According to ML-r2SCANh, SrErAl3TiO3N4 (P6_3mc, #186) has an electronic permittivity of 4.7.
At the ML-hybrid DFT (HSE06) level, Ce2Pd2Pt2Se3S9 (P2/c, #13) shows an electronic permittivity of 12.
At the ML-HSE06, on the structure from r2SCANh level, Hg2GeS4 (I-4) shows an electronic permittivity in HSE06 of 6.7.
According to ML-DFT (r2SCAN), Ba3SrSc2Ta2O12 (P2_1/m, #11) has an electronic permittivity of 4.5.